{"compound": "V(110) bonded to YF3(010) (β-YF3 type)", "method": "ML-r²SCAN+rVV10 with HSE06 band edges", "n-type Schottky barrier height [eV]": 3.3}